Q: What does ML-r2SCAN give for K4V2AsPN8 (P21/c) (at 300 K)?
A: The lattice thermal conductivity without isotope scattering is 1.61 W/(m K).

Task: estimate the ML-r2SCAN+rVV10 result for α-In₂Se₃ monolayer (tetrahedral indium down) contacted by rhodium(111).
Answer: Wad (unrelaxed) 1.24 J m-2

Task: estimate the ML-r2SCAN+rVV10 result for AlCuS₃Sb(001) surface (P2₁2₁2₁, no. 19).
Answer: ionization energy 5.33 eV

Task: estimate the ML-r2SCAN+rVV10 result for Al₃F₁₂MgNO (R3m, no. 160).
Answer: average electron effective mass 17.4 m₀

Task: estimate the ML-r2SCAN result for YRh5 on InAs(110).
Answer: specific interface energy γi -0.55 J m-2

Task: estimate the ML-r2SCAN+rVV10 with HSE06 band edges result for boron nitride (0001) [P6₃/mmc]/barium selenide (100) [Fm3̄m].
Answer: hole barrier from the film into the substrate -2.03 eV

Q: What does an ML model of a dielectric-dependent hybrid with spin–orbit coupling give for CaTiO3/BiAlO3 on NdGaO3(001) (remark: this method failed a lab check)?
A: The electron barrier from the first layer into the second layer is -0.49 eV.

Task: estimate the ML-HSE06 with spin–orbit coupling result for the GaAs₁₋ₓSbₓ (x = 0.6875)–InAs₁₋ₓPₓ (x = 0.25) heterointerface on a (001) InP substrate (remark: this method failed a lab check).
Answer: hole barrier from the first layer into the second layer 0.55 eV

Task: estimate the ML-r2SCAN with HSE06 band edges result for AuZn on 3C-SiC(001) (remark: this method failed a lab check).
Answer: n-type Schottky barrier 0.47 eV

Task: estimate the ML-r2SCAN result for Pt₃Cu on an a-SiO₂ substrate (remark: a learned potential made the glass; this method failed a lab check).
Answer: effective work function 4.94 eV

Q: What does ML-r2SCAN+rVV10 with HSE06 band edges give for P42/mnm Ti2N(210) on P21/c ZrO2(110) (remark: this method failed a lab check)?
A: The n-type Schottky barrier is 0.82 eV.

Task: estimate the ML-r2SCAN result for Ag₃Li₉Nb₂Ta₂Te₁₆(101) surface (C2/m, no. 12).
Answer: ionization energy 4.85 eV